Formula  Space group  Method  ρ_calc [g/cm^3]
Ba3AlAg3  C2/m  ML-r2SCAN  5.42
orthorhombic Dy3SnTe2  Immm, #71  ML-r2SCAN+rVV10  8.23